- Ti2Cr2In (R-3m): ML-r²SCAN Young's modulus (Y) 139 GPa
- Cs2ZnP4O12 (Cc): ML-r²SCAN Young's modulus (Y) 46.3 GPa
- Sr3RhN3 (I422): ML-r2SCAN+rVV10 Young's modulus (Y) 103 GPa
- HfGe2 (Cmcm): ML-r²SCAN Young's modulus (Y) 187 GPa
- Sc3BiS6 (Ia-3): ML-r²SCAN Young's modulus (Y) 85 GPa
- SrYRh2 (P4/mmm): ML-r²SCAN Young's modulus (Y) 86 GPa
- Sc2HfZn3 (P4/mmm): ML-r²SCAN Young's modulus (Y) 130 GPa
- CaCoGe (Pnma): ML-r²SCAN Young's modulus (Y) 110 GPa
- BaCr2SnS5 (I4/mmm): ML-r2SCAN+rVV10 Young's modulus (Y) 59 GPa
- LiVTe2 (C2/m): ML-r2SCAN+rVV10 Young's modulus (Y) 66 GPa
- C8H8Cu2N4O5S (P-1): ML-r2SCAN+rVV10 Young's modulus (Y) 29.9 GPa
- ordered Mg0.25Zn0.75S (I-42m): ML-r2SCAN+rVV10 Young's modulus (Y) 78 GPa